compound; method; remark; E-modulus [GPa]
a-La0.52Hf0.35Zr0.13O1.74; ML-r2SCAN+rVV10; a learned potential made the glass; 103
a-W0.77H0.23 (density 2.163 g/cm³); ML-r2SCAN+rVV10; a learned potential made the glass; 236